Estimated by a model fitted to DFT

ML-predicted HSE06 gives a vacancy–copper defect pair (V_O–Cu_i) in α-quartz SiO2 (P3_221) a binding energy (positive = bound) for V_O^{0} + Cu_i^{-} → (V_O-Cu_i)^{-} of 0.89 eV.
ML-predicted HSE06 gives a barium–sodium defect pair (Ba_Zr–Na_i) in monoclinic ZrO2 (remark: shallow levels aren't counted) a (+/-) level relative to the valence band maximum of 1.45 eV.
surrogate HSE06 predicts that a fluorine–palladium defect pair (FSi–PdSi) in 4H-SiC (remark: shallow levels aren't counted) has a (2-/3-) level's depth below the conduction band minimum of 0.3 eV.
ML-predicted HSE06 gives an indium–lanthanum defect pair (InHf–LaHf) in monoclinic HfO2 a binding energy (positive = bound) for In_Hf^{+} + La_Hf^{0} → (In_Hf-La_Hf)^{+} of 1.25 eV.
ML-HSE06 gives a chlorine–chromium defect pair (Cl_As–Cr_i) in GaAs a binding energy (positive = bound) for Cl_As^{2+} + Cr_i^{+} → (Cl_As-Cr_i)^{3+} of -0.44 eV.
ML-estimated HSE06 predicts that a rhenium–antimony defect pair (ReGa–SbGa) in beta-Ga2O3 (C2/m) has a binding energy (positive = bound) for Re_Ga^{+} + Sb_Ga^{+} → (Re_Ga-Sb_Ga)^{2+} of -0.03 eV.
surrogate HSE06 predicts that a cadmium–vacancy defect pair (CdLa–VO) in hexagonal La2O3 (P-3m1) has a binding energy (positive = bound) for Cd_La^{3-} + V_O^{0} → (Cd_La-V_O)^{3-} of 0.78 eV.
estimated r2SCAN gives hydrogen diffusing interstitially in GaN (q=-1) a migration barrier of 1.68 eV.
ML-estimated HSE06 predicts that iodine diffusing interstitially in AlN (q=-1) has a migration barrier of 1.35 eV.